Machine-learning estimates, not calculations

the cubic CaO(100)/chalcopyrite CaGeN2(001) interface was studied in surrogate r²SCAN+rVV10, where its work of separation equals 1 J/m2.